Rough figures, taken from calculations and perturbed at random

A N–La defect pair (N_O–La_Hf) in m-HfO₂ was studied in approximate HSE06 (remark: the host may rearrange around La_Hf–N_O(+3); La_Hf–N_O(+2) has rearranged away from the named sites; the host may rearrange around La_Hf–N_O(+2)), where its transition level above valence band (+3/+2) equals 0.94 eV.
A Ga–Al defect pair (Ga_Si–Al_Si) in α-quartz SiO₂ [P3₂21, trigonal] was studied in approximate HSE06 (remark: the host may rearrange around Al_Si–Ga_Si(+1)), where its transition level above valence band (+1/0) equals 0.01 eV.
Within approximate HSE06, a F–Si defect pair (Fᵢ–Si_Ge) in Ge is found to have a binding energy (positive if they attract) (Si_Ge(0) + F_i(-1) → Si_Ge–F_i(-1)) of 0.31 eV.
An Y–La defect pair (Y_Al–La_Al) in α-Al₂O₃ was studied in approximate HSE06 (remark: some electrons of La_Al–Y_Al(-2) may be the host's own), where its transition level above valence band (-1/-2) equals 7.94 eV.
Within approximate HSE06, a vacancy–C defect pair (V_Mo–C_S) in molybdenite (MoS₂) [P6₃/mmc, hexagonal] (remark: C_S–v_Mo can rearrange into a lower defect) is found to have a binding energy (positive if they attract) (C_S(0) + v_Mo(-1) → C_S–v_Mo(-1)) of 2 eV.
A Li–Be defect pair (Li_Al–Be_Al) in AlN was studied in approximate HSE06, where its transition level above valence band (+1/0) equals 0.64 eV.
Within approximate HSE06, a N–Ti defect pair (Nᵢ–Ti_Si) in 4H-SiC (remark: Ti_Si–N_i can rearrange into a lower defect) is found to have a transition level above valence band (+2/+1) of 0.64 eV.
An Y–Si defect pair (Y_Hf–Si_Hf) in hafnon (HfSiO₄) was studied in approximate HSE06, where its transition level above valence band (-2/-3) equals 6.26 eV.
The C–vacancy pair moving on the O sublattice in wurtzite BeO (q = 0) was studied in approximate r2SCAN, where its migration barrier (within the (0 0 1) plane) equals 3.54 eV.
Within approximate HSE06, a vacancy–F defect pair (V_Ga–F_N) in GaN is found to have a binding energy (positive if they attract) (Fermi level at the valence band's top) of 1.1 eV.
A Ti–Ga defect pair (Ti_Hf–Ga_Hf) in ordered Hf₀.₅Zr₀.₅O₂ [Pc, monoclinic] (an ordered alloy) was studied in approximate HSE06 (remark: the host may rearrange around Ga_Hf–Ti_Hf(+1); the host may rearrange around Ga_Hf–Ti_Hf(+2)), where its transition level below conduction band (+2/+1) equals 4.95 eV.
Within approximate HSE06, an O–Ge defect pair (Oᵢ–Ge_La) in hexagonal La₂O₃ (remark: some electrons of Ge_La–O_i(-5) may be the host's own; the host may rearrange around Ge_La–O_i(-5)) is found to have a binding energy (positive if they attract) (Ge_La(-3) + O_i(-2) → Ge_La–O_i(-5)) of -0.44 eV.
Within approximate HSE06, a P–Al defect pair (P_Si–Al_Si) in Si is found to have a binding energy (positive if they attract) (Al_Si(-1) + P_Si(+1) → Al_Si–P_Si(0)) of 0.88 eV.
Within approximate HSE06, As on Ge's site next to Si on Ge's site in rutile GeO2 [P42/mnm] is found to have a transition level above valence band (+1/-1) of 3.58 eV.
Within approximate HSE06, Ti on Zr's site next to Y on Zr's site in monoclinic ZrO2 [P21/c] (remark: the host may rearrange around Ti_Zr–Y_Zr(+1)) is found to have a binding energy (positive if they attract) (Ti_Zr(+1) + Y_Zr(0) → Ti_Zr–Y_Zr(+1)) of 0.41 eV.
A H–Cu defect pair (Hᵢ–Cu_Ga) in GaAs was studied in approximate HSE06, where its binding energy (positive if they attract) (Fermi level at the conduction band's bottom) equals 0.56 eV.